Estimated by a model fitted to DFT

When the hydrogen–zinc complex (H_i–Zn_Si) in alpha-quartz silicon(IV) oxide (P3221) is calculated with ML-HSE, the association energy (E_F at the CBM, > 0 is attractive) is -1.29 eV.